formula  space group  theory  density-of-states mass m$_{d}$* for holes [m0]
InKS$_{2}$  I4/mcm  ML-r2SCAN+rVV10  2.91